Surrogate-model predictions for possibly hypothetical materials (not simulated directly).

ML-DFT (r2SCAN) predicts that amorphous Ta66Al10W16Si8 (remark: a learned potential made the glass) has a formation energy of 0.03 eV atom⁻¹. ML-DFT (r2SCAN) gives CaHf18Mg3Ge12C (Cmc21) an electron-phonon resistivity at 300 K of 83 micro-ohm cm.